Surrogate-model predictions

rhombohedral Sb2Te2Se(0001)/tetragonal KrF2(101) interface by estimated r2SCAN+rVV10 → work of separation W_sep 0.3 J/m²
trigonal HfS2(0001)/rhombohedral Sr2NI(0001) interface by estimated r2SCAN+rVV10 → work of separation W_sep 0.2 J/m²